Estimates for ideal, clean interfaces

Calculations on a film of TiC (100) on CoSn (10-10) with ML-r2SCAN+rVV10 yield a work of separation of 2.3 J/m². Calculations on a film of CoSn (10-10) on Zr (0001) with ML-r2SCAN+rVV10 yield a work of separation of 3.6 J/m².